To the reader: each result here is what a machine-learned model estimates the named functional would give, not a calculation or measurement. Some random noise has been added.

The attachment energy (one extra neutral interstitial joining a neutral cluster, positive if bound) for the vacancy-dopant cluster Al2V in elemental silicon-I after capturing the Cu_i defect, according to ML-predicted HSE06, is about 2.3 eV.
ML-predicted HSE06 | Be on Si's site next to Re on Si's site in zinc-blende SiGe (F-43m, an ordered alloy) | binding energy Eb (positive if bound) for neutral defects | about 0.2 eV
In this work, the pairing energy for neutral pair from neutral constituents (positive if bound) for a Co-for-Zn substitution next to a Te-for-S substitution (Co_Zn–Te_S) in zincblende zinc sulphide (F-43m, No. 216) at the ML-predicted HSE06 level is 0.11 eV.
In the case of substitutional vanadium paired with Ag in an interstitial position in α-germanium, the pair binding energy (neutral defects, positive = bound) from ML-predicted HSE06 is 1.16 eV.
System: the P_O–Ruᵢ center in monoclinic zirconia (P2₁/c); functional: ML-predicted HSE06; association energy for neutral defects (> 0 is attractive): about 3.4 eV.
What does ML-predicted r²SCAN give for the segregation energy (minimum dopant energy over interface sites minus its energy within the semiconductor) of Yb on Si(111) with C substituting for Si at the interface (remark: an idealized interface)? -0.7 eV.
For the interface between Cu(111) and tetragonal zirconia-structured ZrO2(101) containing B impurities at 8.8e14 cm⁻² (remark: not checked against measurements), the relaxed separation work at the ML-predicted r²SCAN level of theory is 1.0 J/m^2.
The ML-predicted r²SCAN+rVV10 functional places the relaxed work of separation (cost per unit area of detaching the film, with the impurity on the more favourable face) for CoAl(110) bonded to tungsten carbide-structured TaN(10-10) with 2.6e14 atoms/cm² of O in between (remark: this method has passed no lab check, and failed one on pairs that react) at 1.69 J/m^2.
Based on ML-predicted HSE06, the binding energy for neutral pair from neutral constituents (positive means attraction) for a defect pair of an Au interstitial and N replacing O (Au_i–N_O) in cuprite (cuprous oxide) is estimated at about 0.60 eV.
Density functional theory with ML-predicted HSE06 puts the association energy for neutral defects (> 0 is attractive) for Mo on Ge's site next to interstitial S in diamond-cubic Ge (Fd-3m) at about 1.3 eV.
ML-predicted r²SCAN+rVV10 | the Ta(110)/bixbyite-structured In2O3(110) junction incorporating 4.1 atoms/nm² of C (remark: this method failed a lab check: a work of adhesion's change between two substrates) | separation energy per unit area (after relaxation, impurity kept on the side that minimizes the energy) | 3.3 J/m^2
For Sb(0001) in contact with La2O3(0001) across an interface containing 4.2 atoms/nm² of F (remark: not checked against measurements), the relaxed film-substrate work of separation at the ML-predicted r²SCAN level of theory is about 0.8 J/m^2.
